Surrogate-model predictions

m-hafnium oxide, defect pair of Ti on the Hf site and Mo on the Hf site (TiHf–MoHf) by surrogate DFT-HSE06 → E_b (Mo_Hf′ + Ti_Hf′′ → (Mo_Hf-Ti_Hf)′′′, energy released on pairing) -0.37 eV